Learned estimates of DFT results for possibly hypothetical materials (not first-principles results)

| Compound | Space group | Case | Method | Remark | Result |
|---|---|---|---|---|---|
| Ga2Sn2Ge (gallium tin germanide) | I-4, no. 82 | (3 1 0) face | ML-r2SCAN+rVV10 | - | vacuum work function 4.47 eV |
| Na2Pb(FeO3)2 | R-3, no. 148 | - | ML-r2SCAN | - | electron effective mass 0.62 mₑ |
| Sr0.5Pb0.5Zr0.75Ti0.25O3/K0.5Na0.5SbO3 heterostructure on a (001) Ba0.5Pb0.5Zr0.5Ge0.5O3 substrate | - | - | an ML model of a dielectric-dependent hybrid + SOC | this method failed a lab check | VBO (Sr0.5Pb0.5Zr0.75Ti0.25O3 relative to K0.5Na0.5SbO3) 1.37 eV |
| Sc2In3Si2Te6Se5 | P4/mmm, no. 123 | - | ML-r2SCAN+rVV10 | - | estimated VBM–CBM gap 0.00 eV |
| RhPt/amorphous Al2O3 interface | - | - | ML-r2SCAN | a learned potential made the glass | unrelaxed interfacial separation energy per unit area 1.27 J m⁻² |
| Al8C3N4 | R-3m, no. 166 | - | ML-r2SCAN | without LO-TO splitting | maximum zone-center phonon frequency (no LO-TO splitting) 883 cm⁻¹ |
| Ca4MnSe5 (calcium manganese selenide) | I-4, no. 82 | - | ML-r2SCAN+rVV10, with HSE06's ε∞ | - | low-frequency dielectric constant 6.31 |
| Bi4Au2O9 (bismuth gold oxide) | P-421c, no. 114 | (0 0 1) face | ML-r2SCAN | - | ionization energy 4.93 eV |
| 1L MoSe2 contacted by Nb (110) | - | - | ML-r2SCAN+rVV10 | - | unrelaxed separation energy per unit area 1.70 J m⁻² |
| intermetallic RhCu3 | Pm-3m, no. 221 | (Cu_Rh + Rh_Cu) defect complex, charge: 0 | ML-r2SCAN | - | energy required to interchange two atoms on nearby lattice sites -0.09 eV |
| Hg0.6875Zn0.3125Te/Cd0.9375Mg0.0625Te heterostructure on a (001) CdTe substrate | - | - | ML-HSE06 + SOC | this method failed a lab check | CBO (Cd0.9375Mg0.0625Te relative to Hg0.6875Zn0.3125Te) 0.77 eV |
| Hg2Mo2O7 (mercury molybdenum oxide) | P-1, no. 2 | (1 0 -1) face | ML-r2SCAN | - | ionization energy 7.57 eV |
| intermetallic Ca8Pt2Au | Cm, no. 8 | - | ML-r2SCAN | - | Drude plasma energy ħΩ_p 2.40 eV |
| BeHfN2 (beryllium hafnium nitride) | R-3m, no. 166 | - | ML-r2SCAN | - | electron effective mass 0.46 mₑ |
| La6As2PSe3 | C2/m, no. 12 | - | ML-r2SCAN+rVV10 | - | shear modulus G 42.6 GPa |
| CsRbGeO2S | C2/m | - | ML-r2SCAN+U | - | estimated VBM–CBM gap 3.59 eV |
| ZnInHfN3 (zinc indium hafnium nitride) | Cc, no. 9 | - | ML-r2SCAN | - | electronic contribution to the dielectric constant 6.39 |
| ZnMnCrO4 | P4122 | - | ML-r2SCAN+U | without LO-TO splitting | maximum zone-center phonon frequency (no LO-TO splitting) 680 cm⁻¹ |
| CaSeLi2O7 | P-1, no. 2 | - | ML-HSE06 | - | estimated VBM–CBM gap 5.60 eV |
| tetragonal AuI (001)/monoclinic Zn2V2O7 (110) junction | - | - | ML-r2SCAN+rVV10 with HSE06 band edges | - | VBO (AuI relative to Zn2V2O7) 2.80 eV |
| Ca6Al4Fe2Cu3O18 | I4122 | - | ML-r2SCAN | - | estimated VBM–CBM gap 1.08 eV |
| amorphous Zn69Al18Ta13 oxide | - | - | ML-r2SCAN with HSE06's shift | a learned potential made the glass; this method failed a lab check | estimated Eg (Tauc) 3.48 eV |
| Cd0.25Zn0.75O/Al0.0625Ga0.9375N on Mg0.0625Zn0.9375O(0001) | - | - | ML-HSE06 + SOC | this method failed a lab check | CBO (Al0.0625Ga0.9375N relative to Cd0.25Zn0.75O) 0.91 eV |
| amorphous Sc0.7Ta0.3O1.8 on InP | - | - | ML-r2SCAN with hybrid band edges | a learned potential made the glass; this method failed a lab check | conduction band offset (barrier for electrons) 2.40 eV |